CrMnV2 (space group P4/mmm) by ML-r2SCAN → color coordinate L* 77
In2SnZn (space group P4/mmm) by ML-r2SCAN → interband imaginary permittivity ε″ at 0.5 eV 137
As2Hf2ISe (space group Imm2) by ML-r2SCAN → interband imaginary permittivity ε″ at 5 eV 11
Y2La2Pt4P (space group I4/mmm) by ML-r2SCAN → spectral width of the hyperbolic regime 0.00 eV